compound  space group  method  remark  result
B impurity in Rh at T = 550 K  -  ML-r2SCAN  -  free energy of segregation to grain boundaries -1.20 eV
tetragonal Sr₂ZnN₂(001)/trigonal SiO₂(01-11) heterointerface, coincidence cell 3  -  ML-r²SCAN+rVV10 with HSE06 band edges  -  valence offset (film less substrate) 4.71 eV
β-Al₀.₂₅In₀.₂₅Ga₁.₅O₃/β-AlGaO₃ interface on a (010) β-Al₀.₅Ga₁.₅O₃ substrate  -  an ML model of a dielectric-dependent hybrid + spin-orbit coupling  this method failed a lab check  electron barrier from the first layer into the second 1.16 eV
LiP₄N₇  Pnma  ML-r2SCAN  -  electronic permittivity 4.00
Tl₂Ce₂O₇  P2/m  ML-r2SCAN  -  estimated band gap 1.50 eV
amorphous hafnium aluminum niobium oxide (Hf₀.₇₈Al₀.₁₇Nb₀.₀₅O₁.₉₄)  -  ML-r²SCAN+rVV10  a learned potential made the glass  formation energy -3.61 eV/atom
Sn₀.₁₂₅Ge₀.₈₇₅/Cd₀.₆₂₅Zn₀.₃₇₅S interface on a (110) MgS substrate  -  ML-HSE06 + spin-orbit coupling  this method failed a lab check  hole barrier from the first layer into the second 2.13 eV
Sn₃PtO(021)  Cmcm  ML-r2SCAN  -  work function 4.34 eV